Estimates, from a fitted model

ML-estimated hardness [GPa]:
NbNi2B4: 18.0
Mn2.66Rh5P1.2Sb0.8: 5.5
Ta0.9854Au0.0146: 1.38
Ti0.91Zr0.09B2: 26.0
Gd0.2Y0.8H1.88: 3.76
Hf2BIr4Pd2: 9.1
CuLaBaS3 (Pnma, orthorhombic): 2.65
Pt5.59Rh0.41: 0.83
LiYGe: 4.44
VAlTaNbHfC5: 20.0
Si31Ti17 (P-4n2, tetragonal): 9.8
Cmmm Fe2GeB2: 9.9
AuTiTaZrHf: 5.5
PtCoFeMgCr: 4.44
Ti0.97Nb0.03C: 30.6
AgHgPO3: 2.81
La0.8Nd0.2B6: 24.0
LaSeBr: 1.63
CuLaSrS3: 2.65
AgZnAsO4: 3.20
AgCo3: 1.87
ZnTaCe: 3.47
Ti0.7Nb0.3C: 31.9
Ag3Ta3KSb5: 3.18
VZrNbTaIr4: 9.0
Rh3ErC: 4.22
Ir5Si3: 13.2
Ni4Gd: 4.20
ZnLa2Ge2: 4.33